Neural-network predictions for possibly hypothetical materials (not simulated directly)

[ML-HSE06] CaLaHSeI4 (I4_1md, tetragonal): estimated bandgap energy = 3.38 eV
[ML-r2SCAN] C10H10O12Zn2 (P2_1/c, monoclinic), paired C-on-H and H-on-C antisites, charge: 0: site-exchange energy for two neighboring atoms = 1.51 eV
[ML-r2SCAN] CaY2Al6 (I41/amd), (001) surface: workfunction = 2.91 eV
[ML-r2SCAN] TbTa6Se8 (R-3, rhombohedral): bulk modulus K = 101 GPa
[ML-r²SCAN+rVV10] MoSi8As7S8 (P1, triclinic), paired As-on-Mo and Mo-on-As antisites, charge: 0: site-exchange energy for two neighboring atoms = 2.42 eV
[ML-r²SCAN+rVV10 with HSE06 band edges] trigonal Ni2In3(0001) contact to rhombohedral CdCl2(0001) (remark: this method failed a lab check): electron barrier height = 0.31 eV
[ML-HSE06] CsKCa8P4I6 (P-1), (1-11) surface, from the bulk band edges: ionization potential = 4.37 eV
[ML-r²SCAN+rVV10 with HSE06 band edges] Ga(010)/ZrSiO4(100) interface: electron barrier height = 1.86 eV
[ML-r2SCAN] Li2BaHfF8 (I-4, tetragonal): formation enthalpy = -3.82 eV atom⁻¹
[ML-GW (G0W0 from r²SCAN)] CdAl4As4Se (Pmn2_1, orthorhombic): estimated bandgap energy = 2.72 eV
[ML-r²SCAN+rVV10] Pm-3m Cu3Au(110) on Fd-3m Lu2Ti2O7(100) (remark: this method failed a lab check): ideal work of separation (W_sep) = 1.12 J/m^2
[ML-r2SCAN] Ag host with In solute at T = 850 K: grain-boundary segregation free energy ΔG_seg = -0.11 eV